{"formula": "CuHf₃N (0 1 0)", "sg": "Cmcm, #63", "xc": "ML-r²SCAN", "DFT-r2SCAN adsorption energy of atomic hydrogen [eV]": -1.2}
{"formula": "RhNi₃ (1 1 1)", "sg": "Pm-3m, #221", "xc": "an ML model of the study of adsorption in HSE06 (starting from r2SCAN's structures)", "E_ads of CO (HSE06) [eV]": -1.9}
{"formula": "HfPtAc (1 0 1)", "sg": "Pnma, #62", "xc": "ML-RPBE", "ΔE_ads(OH) at the RPBE level [eV]": -2.1}
{"formula": "Ru₂Cd₃O₇ (1 0 1)", "sg": "I4/mmm, #139", "xc": "an ML model of the study of adsorption in HSE06 (starting from r2SCAN's structures)", "hybrid-DFT (HSE06) adsorption energy for *H [eV]": -1.1}
{"formula": "Sn₃Rh₂NiMg₃ (0001)", "sg": "P-62m, #189", "xc": "ML-RPBE", "N adsorption energy (RPBE) [eV]": 0.4}
{"formula": "Zr2MoIn", "sg": "Fm-3m", "case": "(100) surface", "xc": "an ML model of the study of adsorption in HSE06+D4 (starting from r2SCAN+rVV10's structures)", "HSE06+D4 adsorption energy of oxygen [eV]": -2.7}
{"formula": "SnNiMg₄ (0 1 1)", "sg": "Immm, #71", "xc": "an ML model of the study of adsorption in HSE06+D4 (starting from r2SCAN's structures)", "HSE06-D4 adsorption energy of OH [eV]": -1.8}
{"formula": "Co₆Cr₅Zr₂B₃ (1 0 1)", "sg": "P4/m, #83", "xc": "an ML model of the study of adsorption in HSE06+D4 (starting from r2SCAN's structures)", "HSE06+D4 adsorption energy of sulfur [eV]": -3.3}
{"formula": "RuNiCoHf₂Si (0 1 3)", "sg": "P2₁/m, #11", "xc": "ML-RPBE", "N adsorption energy (RPBE) [eV]": -1.4}
{"formula": "Ga₅FeTl (1 0 1)", "sg": "P4/mmm, #123", "xc": "an ML model of the study of adsorption in HSE06+D4 (starting from r2SCAN's structures)", "HSE06-D4 adsorption energy of CO [eV]": -1.3}
{"formula": "SrZr2P2", "sg": "I4mm", "case": "(102) surface", "xc": "an ML model of the study of adsorption in HSE06+D4 (starting from r2SCAN's structures)", "HSE06+D4 adsorption energy of oxygen [eV]": -3.2}
{"formula": "VAlBeSiO₆ (2 1 0)", "sg": "Pna2₁, #33", "xc": "an ML model of the study of adsorption in HSE06+D4 (starting from r2SCAN+rVV10's structures)", "HSE06-D4 adsorption energy of CO [eV]": -1.0}
{"formula": "Pt3Sn", "sg": "Pmmn", "case": "(001) surface", "xc": "ML-RPBE", "O adsorption energy (RPBE) [eV]": 1.7}
{"formula": "PdNbGe (2 1 0)", "sg": "Pnma, #62", "xc": "ML-RPBE", "ΔE_ads(CO) at the RPBE level [eV]": -1.2}
{"formula": "Pd₃Ni (1 0 0)", "sg": "I-43m, #217", "xc": "ML-r²SCAN", "DFT-r2SCAN adsorption energy of atomic carbon [eV]": 2.1}
{"formula": "silicon mononitride (1 0 0)", "sg": "Fm-3m, #225", "xc": "ML-RPBE", "N adsorption energy (RPBE) [eV]": 0.6}
{"formula": "AuGa₃Zn₂V₄Ce (3 0 1)", "sg": "Pnma, #62", "xc": "ML-r²SCAN", "COOH adsorption energy using the regularized-restored SCAN (r²SCAN) functional [eV]": -2.2}
{"formula": "PdNi₅Zn₇MnZr (0 0 1)", "sg": "I4/mmm, #139", "xc": "ML-r²SCAN", "DFT-r2SCAN adsorption energy of atomic oxygen [eV]": -0.8}
{"formula": "MgTe", "sg": "P63mc", "case": "(11-20) surface", "xc": "ML-RPBE", "N adsorption energy (RPBE) [eV]": 1.6}
{"formula": "ScB", "sg": "Cmcm", "case": "(011) surface", "xc": "an ML model of the study of adsorption in HSE06 (starting from r2SCAN+rVV10's structures)", "hybrid-DFT (HSE06) adsorption energy for *O [eV]": -3.3}
{"formula": "CsAlCdTe3", "sg": "Cmcm", "case": "(112) surface", "xc": "ML-RPBE", "H adsorption energy (RPBE) [eV]": 0.9}
{"formula": "Al₃NiV₁₂ (0 0 1)", "sg": "Pmmm, #47", "xc": "ML-RPBE", "ΔE_ads(CO) at the RPBE level [eV]": -2.7}
{"formula": "Pd2Cu10AgCa11", "sg": "P-4m2", "case": "(001) surface", "xc": "ML-RPBE", "H adsorption energy (RPBE) [eV]": -0.3}
{"formula": "Mo₂Ce₂N₃ (1 0 -1)", "sg": "C2/m, #12", "xc": "ML-RPBE", "H adsorption energy (RPBE) [eV]": -0.7}